Approximate values from a learned model.

CsAl2GeAs [P-3m1, No. 164], temperature: 300 / ML-r2SCAN+rVV10 / κL (avg., isotopically pure, 300 K, r2SCAN-BTE): 5.4 W/m·K
MgZn2O3 [Imm2, No. 44], 300 K / ML-r²SCAN / isotopically pure lattice thermal conductivity: 37 W/m·K
LiInAl4S8 [F-43m, No. 216], 300 K / ML-r2SCAN+rVV10 / isotopically pure lattice thermal conductivity: 7.3 W/m·K
InNb3O6 [P1, No. 1], 300 K / ML-r²SCAN / isotopically pure lattice thermal conductivity: 4.9 W/m·K
Gd3ScH4S8 [P21/m], at 300 K / ML-r2SCAN+rVV10 / isotopically pure lattice thermal conductivity: 2.28 W/m·K
Mg3O2F2 [P21/c], at 300 K / ML-r²SCAN / isotopically pure lattice thermal conductivity: 10.4 W/m·K
Sc3Al3In2Fe2W3O24 [P21], at 300 K / ML-r²SCAN / isotopically pure lattice thermal conductivity: 4.1 W/m·K
BaAl2Te4 [P2/m] / ML-r2SCAN+rVV10 / κL (avg., isotopically pure, 300 K, r2SCAN-BTE): 1.55 W/m·K
SbSI (antimony sulfoiodide) [Pnma, No. 62], temperature: 300 / ML-r2SCAN+rVV10 / κL (avg., isotopically pure, 300 K, r2SCAN-BTE): 1.23 W/m·K
CdSb2S4 [R3, No. 146] / ML-r²SCAN / κL (avg., isotopically pure, 300 K, r2SCAN-BTE): 0.94 W/m·K
Zn3Ga3Cu3Pt2Pb4Se13 [C222], at 300 K / ML-r2SCAN+rVV10 / isotopically pure lattice thermal conductivity: 0.76 W/m·K
ZnSi2O5 [P-1, No. 2], 300 K / ML-r²SCAN / isotopically pure lattice thermal conductivity: 3.8 W/m·K
GaPO4 (gallium phosphate) [Cc, No. 9] / ML-r²SCAN / κL (avg., isotopically pure, 300 K, r2SCAN-BTE): 2.73 W/m·K
Sr2PtHfO6 [P21/c, No. 14], 300 K / ML-r²SCAN / isotopically pure lattice thermal conductivity: 4.3 W/m·K
ordered Mg0.5Zn0.5Te [Pna21, No. 33] / ML-r²SCAN / κL (avg., isotopically pure, 300 K, r2SCAN-BTE): 9.4 W/m·K
Gd2ScH3I6 [P63/mmc, No. 194] / ML-r2SCAN+rVV10 / κL (avg., isotopically pure, 300 K, r2SCAN-BTE): 2.17 W/m·K
La3RbO6 [P2/m, No. 10], 300 K / ML-r²SCAN / isotopically pure lattice thermal conductivity: 2.33 W/m·K
Sr5As2OTe [Cmc21, No. 36], 300 K / ML-r2SCAN+rVV10 / isotopically pure lattice thermal conductivity: 1.16 W/m·K
C17H15NO [P-1, No. 2], 300 K / ML-r²SCAN / isotopically pure lattice thermal conductivity: 1.72 W/m·K
Sr2Tl2CoTe4 [I41/a, No. 88], 300 K / ML-r2SCAN+rVV10 / isotopically pure lattice thermal conductivity: 0.41 W/m·K
MgIn2SiN4 [P21/c, No. 14], 300 K / ML-r²SCAN / isotopically pure lattice thermal conductivity: 27.8 W/m·K
Ca3FeRu4O16 [I41/a], at 300 K / ML-r²SCAN / isotopically pure lattice thermal conductivity: 1.69 W/m·K
RbH3As4O12 [P1, No. 1], temperature: 300 / ML-r²SCAN / κL (avg., isotopically pure, 300 K, r2SCAN-BTE): 1.56 W/m·K
CoCr(BO3)2 [R-3, No. 148] / ML-r²SCAN / κL (avg., isotopically pure, 300 K, r2SCAN-BTE): 48 W/m·K